Sn3Se2S (Pmc21) by ML-r2SCAN+rVV10 → electron effective mass m* 0.29 mₑ